Approximate values from a learned model for real and hypothetical materials

At the ML-r²SCAN level, CaB2C2 (space group No. 58) shows a Poisson ratio (ν) of 0.20.
At the ML-r2SCAN+rVV10 level, Nd3Sb4Te3S4 (space group No. 174) shows a Poisson ratio (ν) of 0.28.
According to ML-r²SCAN, Y4ON (space group Imma) has a Poisson ratio (ν) of 0.28.
At the ML-r2SCAN+rVV10 level, GeNbTe2 (space group No. 14) shows a Poisson ratio (ν) of 0.25.
According to ML-r2SCAN+rVV10, NbPt2Te3 (space group No. 11) has a Poisson ratio (ν) of 0.29.
According to ML-r²SCAN, SrCaTi2Ir2Au6 (space group No. 62) has a Poisson ratio (ν) of 0.35.
According to ML-r2SCAN+rVV10, C7H8ZnO7 (space group No. 154) has a Poisson ratio (ν) of 0.32.
At the ML-r2SCAN+rVV10 level, Hf2TiS6 (space group No. 12) shows a Poisson ratio (ν) of 0.23.
At the ML-r²SCAN level, Ru5B6 (space group No. 65) shows a Poisson ratio (ν) of 0.29.
At the ML-r²SCAN level, NbCuF (space group No. 164) shows a Poisson ratio (ν) of 0.34.
According to ML-r²SCAN, Ca4Mg3Rh (space group No. 123) has a Poisson ratio (ν) of 0.28.
According to ML-r²SCAN, Y4Cu3Ag10 (space group No. 64) has a Poisson ratio (ν) of 0.35.
At the ML-r²SCAN level, BaPdAl3 (space group Cmcm) shows a Poisson ratio (ν) of 0.27.
At the ML-r²SCAN level, Pt2Si3 (space group Pnma) shows a Poisson ratio (ν) of 0.29.
At the ML-r²SCAN level, Y3Ag2Zn2 (space group No. 12) shows a Poisson ratio (ν) of 0.34.
According to ML-r²SCAN, ScInTeO6 (space group P321) has a Poisson ratio (ν) of 0.31.
According to ML-r²SCAN, YGa2Si (space group No. 194) has a Poisson ratio (ν) of 0.25.
At the ML-r²SCAN level, Li2MgSi5O12 (space group No. 12) shows a Poisson ratio (ν) of 0.24.
At the ML-r²SCAN level, VIrPt2 (space group No. 123) shows a Poisson ratio (ν) of 0.28.
According to ML-r2SCAN+rVV10, Cu2F3 (space group No. 44) has a Poisson ratio (ν) of 0.36.
At the ML-r²SCAN level, CrCuZn (space group No. 44) shows a Poisson ratio (ν) of 0.28.
According to ML-r2SCAN+rVV10, C10H12Cl2B2Si (space group C2/c) has a Poisson ratio (ν) of 0.30.
At the ML-r²SCAN level, La2Pt4AgGa3 (space group No. 115) shows a Poisson ratio (ν) of 0.41.
At the ML-r²SCAN level, ZrIr2Al (space group No. 123) shows a Poisson ratio (ν) of 0.31.